This document contains no calculations or measurements, only machine-learned estimates of what each named method would give. Some random noise has been added.

For the TiN(001)/TaN-ended Ta2N(-12-11) (ε-Fe2N structure) junction incorporating C at a coverage of 0.42 ML (remark: not checked against measurements), estimated r2SCAN gives the separation energy per unit area (after relaxation, impurity kept on the side that minimizes the energy) as 0.1 J/m2.
Estimated neutral-state binding energy for a defect pair in monolayer MoS2 with the Sb-on-S substitution next to the Be-on-Mo substitution (estimated HSE06): about 1.18 eV.
For the nearest-neighbour pair of Ca at a site normally held by Ge and one Mn atom in an interstitial position in quartz-type GeO2, estimated HSE06 gives the neutral binding energy (referenced to the two isolated neutral defects, positive if pairing is favoured) as about 7.4 eV.
For the pair binding energy (neutral charge states, negative if unbound) for the nearest-neighbour configuration of a substitutional Sr atom and an extra Al atom between lattice sites in silicon, the estimated HSE06 value is 3.2 eV.
[estimated r2SCAN] The segregation energy (energy change on moving the dopant from inside the semiconductor to its most stable interface site) for Bi on a host lattice site at the interface between RhGa and SiGe(110) (remark: an idealized interface) is about -1.2 eV.
Modelling the W_i defect bound to a vacancy whose nearest neighbours include two Sn in Ge (Fd-3m) (remark: all defects neutral) with estimated HSE06, one finds that the incremental interstitial binding energy is 2.7 eV.
In estimated HSE06, the pair binding strength (energy by which the neutral pair lies below its separate neutral constituents) associated with a complex of Na occupying one W site and one vanadium atom adsorbed on the sheet at nearest-neighbour separation in monolayer WS2 is 2.7 eV.
The estimated r2SCAN+rVV10 result for the interfacial work of separation (both surfaces relaxed, impurity retained by the one that binds it more strongly) of the Pt3Sn(111)/InTaO4(010) (wolframite structure) junction incorporating C at 4.0 atoms per nm² (remark: this method failed a lab check: a work of adhesion's change between two substrates) is 1.4 J/m2.
Estimated HSE06 binding energy (neutral pair relative to its separate neutral parts, positive if bound) for a defect pair in rutile TiO2 with Mo occupying one Ti site next to a vacancy left by a missing O atom: 1.06 eV.
Note that the estimated HSE06 total binding energy (neutral cluster relative to all its separate neutral parts, positive if bound) for a vacant site bordered by one Si and one Al in substitutional positions in Ge is about 0.5 eV.
The separation energy per unit area (after relaxation, impurity kept on the side that minimizes the energy) obtained with estimated r2SCAN+rVV10 for a layer of Cu(111) on a substrate of Co2Si-type Ni2Si(210) with an amount of S equivalent to 0.45 ML sandwiched between them (remark: this method has passed no lab check, and failed one on pairs that react) is about 1.5 J/m2.
The short answer is that the estimated HSE06 pair binding energy (neutral charge states, negative if unbound) for silicon with a substitutional Ag atom sitting right next to the Na-on-Si substitution is 2.0 eV.
For the pair binding energy (energy of the isolated neutral defects minus that of the neutral pair) for the first-neighbour pair formed by Br at a site normally held by O and interstitial Nb in hafnon, HfSiO4, the estimated HSE06 value is -0.32 eV.
According to estimated HSE06, the incremental binding energy (separate cluster and interstitial minus the combined complex, all neutral) for the complex formed when Au at an interstitial site joins a monovacancy with four Te substituted in its first shell in Si (Fd-3m) equals 1.2 eV.
With estimated HSE06, the incremental interstitial binding energy for the Fe interstitial added to a complex of one vacancy and three Sn on adjoining lattice sites in Si (remark: all defects neutral) is 2.0 eV.
As for La(111) deposited over 6.6 atoms of F per square nanometre on Al-ended 312 MAX-type Ti3AlC2(0001) (remark: not checked against measurements), the separation energy per unit area (after relaxation, impurity kept on the side that minimizes the energy) with estimated r2SCAN comes out at 1.32 J/m².
Applied to rock-salt MgO containing one Hf atom in place of a host Mg atom and the Ba-on-Mg substitution as nearest neighbours, estimated HSE06 gives the neutral complex binding energy as about 0.7 eV.
Note on one Mo atom in an interstitial position next to Cl occupying one O site in GeO2 (P3121): binding energy (drop in energy from two distant neutral defects to one neutral pair) with estimated HSE06 is -0.6 eV.
